Surrogate-model predictions for known or invented materials (not calculations).

ML-DFT-r2SCAN gives Y2CuAu3Al4 (P4/mmm) a 33 component of the elastic stiffness tensor in Voigt notation of 158 GPa.

ML-DFT-r2SCAN predicts that Sc2Al5Zn5 (P-6) has a 33 component of the elastic stiffness tensor in Voigt notation of 154 GPa.

ML-DFT-r2SCAN predicts that Nb2Mn (I4/mmm) has a 33 component of the elastic stiffness tensor in Voigt notation of 363 GPa.

ML-r²SCAN+rVV10 predicts that K2C5 (C2/m) has a 33 component of the elastic stiffness tensor in Voigt notation of 67 GPa.

ML-DFT-r2SCAN gives MnCrN2 (P63/mmc) a 33 component of the elastic stiffness tensor in Voigt notation of 458 GPa.

ML-DFT-r2SCAN gives CuAu3Zn8 (P2/m) a 33 component of the elastic stiffness tensor in Voigt notation of 158 GPa.

ML-DFT-r2SCAN predicts that Y11Mg9Zn4 (Cmmm) has a 33 component of the elastic stiffness tensor in Voigt notation of 66 GPa.

ML-DFT-r2SCAN gives Nb2Zn7Ga2NiAg4 (P3m1) a 33 component of the elastic stiffness tensor in Voigt notation of 193 GPa.